Surrogate-model predictions

At the ML-predicted r²SCAN+rVV10 level, rhombohedral TlErS₂ (0001) covered by orthorhombic CoB (001) (remark: this method failed a lab check: work of separation) shows a work of separation (WoS) of 0.72 J/m^2.

At the ML-predicted r²SCAN+rVV10 level, P-6m2 LiPd(10-11) on P63mc ZnO(10-10) (remark: this method failed a lab check: work of separation) shows a work of separation (WoS) of 1.79 J/m^2.